Formula & Space group & System & Theory & Remark & Result \\
\hline
W & No. 229 & dilute limit of Al doping & ML-r2SCAN & - & solution enthalpy referenced to the pure solute element 0.02 eV \\
Fe2Si & Pnma & - & ML-r²SCAN, quasi-harmonic to first order & - & r²SCAN orientation-averaged coefficient of linear thermal expansion at 300 K 11.2 ppm/°C \\
amorphous Zr50Ta28Cu22 & - & - & ML-r2SCAN & a learned potential made the glass & mass density 9.45 g/cm³ \\
Eu₅Nb₃Tl₃S₁₆ & No. 191 & neutral S vacancy (V_S), S-rich & ML-r2SCAN & - & ΔEf 0.45 eV \\